Estimated by a model fitted to DFT

estimated hybrid DFT (HSE06) gives the Na–F complex (Na_Hf–F_i) in baddeleyite-type HfO2 an Eb ((Na_Hf–F_i)[-1] formed from Na_Hf[-1] + F_i[0], energy released on pairing) of 1.61 eV.
estimated hybrid DFT (HSE06) predicts that Cl on C's site next to interstitial H in 3C-SiC (F-43m) (remark: shallow levels aren't counted) has a (+1/0) donor level above the valence band of 2.19 eV.
ML-hybrid DFT (HSE06) gives the B–Cu complex (B_Si–Cu_i) in alpha-quartz SiO2 (remark: shallow levels aren't counted) a (+1/0) donor level above the valence band of 2.74 eV.
ML-predicted hybrid DFT (HSE06) predicts that La on Zr's site next to Se on O's site in monoclinic ZrO2 (P21/c) (remark: shallow levels aren't counted) has a (-1/-2) double acceptor level above the valence band of 5.21 eV.
ML-predicted hybrid DFT (HSE06) predicts that the Ag–C complex (Ag_Si–C_Si) in diamond cubic Si (Fd-3m, No. 227) has an Eb ((Ag_Si–C_Si)[0] formed from Ag_Si[0] + C_Si[0], energy released on pairing) of 0.77 eV.
surrogate hybrid DFT (HSE06) gives Sn on Ga's site next to interstitial Cr in beta-Ga2O3 (C2/m) an Eb (neutral pair from neutral constituents, energy released on pairing) of 0.07 eV.